Rough figures, taken from calculations and perturbed at random

{"formula": "monoclinic HfO2", "sg": "#14", "case": "Zr-S pair (Zr_{Hf}–S_{O})", "xc": "approximate HSE06 hybrid DFT", "E_b (positive = bound) for S_{O}^{2+} + Zr_{Hf}^{0} ⇌ (S_{O}–Zr_{Hf})^{2+} [eV]": 0.15}